| Formula | Functional | Remark | Result |
|---|---|---|---|
| P-62m CaAgP(10-10) on Fd-3m C(100) | ML-r²SCAN+rVV10 with HSE06 band edges | - | valence band discontinuity ΔE<sub>v</sub> (positive if higher in CaAgP) 1.31 eV |
| trigonal AgScSe<sub>2</sub> (0001) on a cubic HfO<sub>2</sub> (110) substrate | ML-r²SCAN+rVV10 with HSE06 band edges | - | valence band discontinuity ΔE<sub>v</sub> (positive if higher in AgScSe<sub>2</sub>) 2.56 eV |
| R-3m NaLuS2(10-14) on Fm-3m BaO(100) | ML-r²SCAN+rVV10 with HSE06 band edges | - | valence band discontinuity ΔE<sub>v</sub> (positive if higher in NaLuS<sub>2</sub>) 1.17 eV |
| rhombohedral NaYS<sub>2</sub> (0001) on a cubic Cu<sub>3</sub>NbS<sub>4</sub> (110) substrate | ML-r²SCAN+rVV10 with HSE06 band edges | - | valence band discontinuity ΔE<sub>v</sub> (positive if higher in NaYS<sub>2</sub>) -0.39 eV |
| cubic CsAu (110) on a monoclinic MgV<sub>2</sub>O<sub>6</sub> (001) substrate | ML-r²SCAN+rVV10 with HSE06 band edges | - | valence band discontinuity ΔE<sub>v</sub> (positive if higher in CsAu) 3.14 eV |
| trigonal CaMg<sub>2</sub>As<sub>2</sub> (0001) on a cubic SiC<sub>2</sub>N<sub>4</sub> (100) substrate | ML-r²SCAN+rVV10 with HSE06 band edges | - | valence band discontinuity ΔE<sub>v</sub> (positive if higher in CaMg<sub>2</sub>As<sub>2</sub>) 2.40 eV |
| TiO<sub>2</sub> (101) (P4<sub>2</sub>/mnm) on a rhombohedral GeSb<sub>2</sub>Te<sub>4</sub> (0001) substrate | ML-r²SCAN+rVV10 with HSE06 band edges | - | valence band discontinuity ΔE<sub>v</sub> (positive if higher in TiO<sub>2</sub>) -2.63 eV |
| rhombohedral NaYS<sub>2</sub> (10-14) on an orthorhombic CaB<sub>2</sub>O<sub>4</sub> (001) substrate | ML-r²SCAN+rVV10 with HSE06 band edges | - | valence band discontinuity ΔE<sub>v</sub> (positive if higher in NaYS<sub>2</sub>) 2.07 eV |
| cubic PbTiO<sub>3</sub> (100) on a tetragonal Ga<sub>2</sub>AsP (100) [zincblende (110)] substrate, fit 3 | ML-r²SCAN+rVV10 with HSE06 band edges | - | valence band discontinuity ΔE<sub>v</sub> (positive if higher in PbTiO<sub>3</sub>) -1.67 eV |
| orthorhombic Rb<sub>2</sub>PtS<sub>2</sub> (001) on a tetragonal Sr<sub>2</sub>TiO<sub>4</sub> (001) substrate | ML-r²SCAN+rVV10 with HSE06 band edges | - | valence band discontinuity ΔE<sub>v</sub> (positive if higher in Rb<sub>2</sub>PtS<sub>2</sub>) 1.48 eV |
| rhombohedral GeTe (11-20) on a tetragonal CdAs<sub>2</sub> (110) substrate | ML-r²SCAN+rVV10 with HSE06 band edges | - | valence band discontinuity ΔE<sub>v</sub> (positive if higher in GeTe) 0.51 eV |
| Fdd2 Au2O3(010) on I41/amd ScVO4(101) | ML-r²SCAN+rVV10 with HSE06 band edges | - | valence band discontinuity ΔE<sub>v</sub> (positive if higher in Au<sub>2</sub>O<sub>3</sub>) 0.80 eV |
| cubic Rb<sub>2</sub>SnCl<sub>6</sub> (110) on a monoclinic GdNbO<sub>4</sub> (010) substrate | ML-r²SCAN+rVV10 with HSE06 band edges | 4f levels left out | valence band discontinuity ΔE<sub>v</sub> (positive if higher in Rb<sub>2</sub>SnCl<sub>6</sub>) -0.42 eV |
| orthorhombic GeS (001) on a cubic Ge (100) substrate | ML-r²SCAN+rVV10 with HSE06 band edges | - | valence band discontinuity ΔE<sub>v</sub> (positive if higher in GeS) -0.81 eV |
| hexagonal CaP (10-10) on a cubic AlSb (110) substrate | ML-r²SCAN+rVV10 with HSE06 band edges | - | valence band discontinuity ΔE<sub>v</sub> (positive if higher in CaP) 0.00 eV |
| R-3m Ba3Nb2O8(01-12) on F-43m ZnSe(100), fit 2 | ML-r²SCAN+rVV10 with HSE06 band edges | - | valence band discontinuity ΔE<sub>v</sub> (positive if higher in Ba<sub>3</sub>Nb<sub>2</sub>O<sub>8</sub>) -2.69 eV |